Estimates, from a fitted model

For each compound: ML-estimated work function [electronvolts]; ML-estimated formation enthalpy [eV/atom]; ML-estimated tensile modulus [GPa]; ML-estimated thermal conductivity k [W/(cm K)]; ML-estimated bulk modulus [GPa]
La₀.₃₇Sr₀.₆₃B₆ [Pm3̄m]: 2.52 -0.46 319 0.353 170
Ir₂Se₃: 5.26 -0.37 161 0.068 130
Cu₂Si₀.₆Sn₀.₄Se₃: 5.48 -0.36 66 0.0136 66
Ce₂Te₄Sn: 4.16 -1.31 64 0.0079 47
CuSb(AsS3)2: 5.33 -0.21 38.1 0.0117 27
Cd6O: 4.31 -0.27 52 0.225 59
RuC₂: 4.96 0.26 415 0.67 320
Co₀.₁Cr₀.₉: 4.44 0.06 272 0.106 190
Ga6C: 4.21 0.03 100 0.154 74
O₄C: 5.88 -0.27 15.3 0.0313 7.8
Nb₃.₈₃Ge₀.₁₇: 4.25 -0.07 103 0.223 180
NCl₃: 5.39 0.09 11.4 0.0158 6.8
Mn₃Si₂: 4.18 -0.38 229 0.087 140
CrMnS₄: 4.71 -0.76 92 0.0344 62
Zn0.77Sn1.23N2: 4.74 -0.09 185 0.198 130
Ca₂C: 2.45 -0.19 62 0.058 51
Cd(GdTe₂)₂ [R3̄m]: 4.63 -1.28 41.6 0.0119 41
GeS0.2Se0.8: 5.15 -0.29 48.4 0.0137 37
Fe₀.₁₆Ni₀.₈₄: 4.86 -0.08 220 1.08 180
Cs2AgRhC6N6 [Fm-3m]: 4.84 -0.06 28.4 0.0113 30
Rb4ZrTe4: 3.40 -1.21 14.5 0.0060 13
Ag0.02Na1.98Te: 3.73 -1.04 27.6 0.0287 21
GeEuTe3: 4.53 -0.83 34.9 0.0081 28
Pr₀.₆Nd₀.₄B₅.₈₇: 2.77 -0.49 286 0.59 170
Sr₀.₉₃La₀.₀₇B₆ [Pm3̄m]: 2.97 -0.48 261 0.209 160
YbCo₃C₃: 3.76 -0.16 205 0.100 180
Te₀.₉₁O₀.₀₉: 4.99 -0.12 39.5 0.0111 21
Ba₇Al₄Si₆Ge₄: 2.62 -0.55 77 0.0327 48
Nb₂GeTe₄: 4.48 -0.55 78 0.0142 52
NiH₁.₉₄Rb₀.₀₆O₂ [P3̄m1]: 4.49 -1.16 90 0.065 52
CH6NSnF3: 4.92 -0.97 20.6 0.0107 16
Mn₀.₈₅Al₀.₁₅: 4.24 -0.13 176 0.081 110